Within ML-hybrid DFT (HSE06), amorphous (SiO2)0.704(Al2O3)0.182(Ta2O5)0.075(TiO2)0.038 (remark: a learned potential made the glass) is found to have an estimated bandgap energy with band tails included of 4.81 eV. amorphous Si47Ta34Al19 oxynitride with 9% N was studied in ML-DFT (r2SCAN) (remark: a learned potential made the glass), where its estimated bandgap energy with band tails included equals 3.14 eV. Within ML-DFT (r2SCAN), amorphous (SiO2)0.83(Al2O3)0.129(Y2O3)0.041 (remark: a learned potential made the glass) is found to have an estimated bandgap energy with band tails included of 4.78 eV. amorphous Si0.39Al0.32Sc0.21La0.08O1.171N0.35 was studied in ML-DFT (r2SCAN) (remark: a learned potential made the glass), where its estimated bandgap energy with band tails included equals 3.28 eV. Within ML-r2SCAN+D3, amorphous Ge18Ga6S54Te22 (remark: a learned potential made the glass) is found to have an estimated Eg (without band tails) of 1.51 eV. Within ML-hybrid DFT (HSE06), amorphous Si46Ta32La22 oxide (remark: a learned potential made the glass) is found to have an estimated bandgap energy with band tails included of 5.25 eV. amorphous Si73Y27 oxynitride with 27% N was studied in ML-hybrid DFT (HSE06) (remark: a learned potential made the glass), where its estimated bandgap energy with band tails included equals 4.65 eV. Within ML-r2SCAN+D3, amorphous Si11As37Te52 (at.%) (remark: a learned potential made the glass) is found to have an estimated Eg (without band tails) of 1.13 eV. amorphous Ge26Si20As39Se15 (at.%) was studied in ML-r2SCAN+D3 (remark: a learned potential made the glass), where its estimated Eg (without band tails) equals 1.38 eV. Within ML-hybrid DFT (HSE06), amorphous Si0.66La0.34O0.915N0.61 (remark: a learned potential made the glass) is found to have an estimated bandgap energy with band tails included of 4.24 eV. non-crystalline Si<sub>16.4</sub>Mg<sub>9.5</sub>Ta<sub>8.8</sub>Al<sub>3.4</sub>O<sub>47</sub>N<sub>14.9</sub> was studied in ML-hybrid DFT (HSE06) (remark: a learned potential made the glass), where its estimated bandgap energy with band tails included equals 3.90 eV. Within ML-hybrid DFT (HSE06), amorphous Ge44Sb6Te42Se8 (remark: a learned potential made the glass) is found to have an estimated Eg (without band tails) of 1.27 eV. amorphous Mg59Si34La7 oxide was studied in ML-hybrid DFT (HSE06) (remark: a learned potential made the glass), where its estimated bandgap energy with band tails included equals 5.30 eV. amorphous As40Se60 was studied in ML-r2SCAN+D3 (remark: a learned potential made the glass), where its estimated Eg (without band tails) equals 1.69 eV. amorphous Ge33Sb8S59 was studied in ML-r2SCAN+D3 (remark: a learned potential made the glass), where its estimated Eg (without band tails) equals 2.02 eV. Within ML-r2SCAN+D3, amorphous Ga16Ge37Te18S29 (at.%) (remark: a learned potential made the glass) is found to have an estimated Eg (without band tails) of 1.38 eV.